Formula; Space group; Case; Theory; Remark; Result
monoclinic TlWO3; P21/c, No. 14; at 300 K; ML-r2SCAN+U; -; lattice part of the thermal conductivity along c 1.3 W/(m K)
monoclinic CrInS3; P21/m, No. 11; at 300 K; ML-r2SCAN+rVV10; -; C_v-weighted anharmonic phonon linewidth as % of frequency 2.3
La2P3AuSi4; P-4m2; -; ML-r2SCAN; -; imaginary part of the dielectric constant due to interband transitions at 2 eV 19
melt-quenched amorphous 24.1Ta2O5·17.7La2O3·31.2BaO·27GeO2; -; -; ML-r2SCAN with HSE06's shift; "a learned potential made the glass; this method failed a lab check"; refractive index n at λ = 633 nm 1.93
NbAu2(10-10) (P6/mmm) on top of Cu(111) (Fm-3m), fit 4; -; -; ML-r2SCAN+rVV10; -; work function of NbAu2 minus that of Cu -0.7 eV
rhombohedral Rb3La3US8; R-3m, No. 166; -; ML-r2SCAN + SOC; -; valence-band spin splitting Δ_v 0.0 meV
rhombohedral LaOF; R-3m, No. 166; -; ML-r2SCAN; -; highest LO phonon frequency at Γ 527 cm⁻¹
rhombohedral Co3Cr3Te8; R-3m, No. 166; -; ML-r2SCAN; -; figure of merit ρ_0λ 50 ×10⁻¹⁶ Ω m²